Task: estimate the ML-DFT-HSE06 result for rhombohedral NbGeSb3 (R3m).
Answer: estimated band gap 0.0 eV